Estimates, from a fitted model

For each compound: ML-estimated band gap [electronvolts]; ML-estimated Debye temperature [kelvins]
NaAlSi3S8 3.96 294
KBePS4 3.79 270
YbSbIBr3S 1.91 129
Ba2ZnP2 1.28 242
CdAg2I4 3.06 91.0
MnTl6Se4 0.85 114
Ag2ZnSn0.27Si0.73S4 2.72 254
LaK3P2 1.33 236
Na2Zn0.85Mn0.15Sn2S6 2.63 210
AsOsN 1.18 451
Ag3KSe4 1.19 156
Sn3Cs2Sb2Te10 0.75 128
Ce0.8La1.2O3 2.78 351
In5Mg4RbTe12 1.61 155
AgScCaS3 2.33 314
RbSbZnS3 2.40 192
Fe1.85Co0.15SiO4 3.23 518
LiV3Bi4O12 1.85 323
NdLiSe2 2.43 246
Ag0.004Cu0.006In2Se2S 1.83 184
CdPr2S4 2.31 245
C4H19Cs19Hg7O4Te19 1.66 111
PtRb2Cl4 (P4/mmm, #123) 2.17 148
Hg3In2S6 2.06 170
Ga2Hg2Se3I4 2.20 127
AgGa0.01In0.99Te2 0.99 157
I0.3Ru0.7S1.9 (Pa-3, #205) 1.29 420
Mo0.5W0.5O3 2.62 367
HgBiRbSe3 1.36 132
Cd0.91Cu0.09S 2.10 221
AgBaBS3 2.83 225
CaH4Br2O2 (Immm, #71) 6.14 244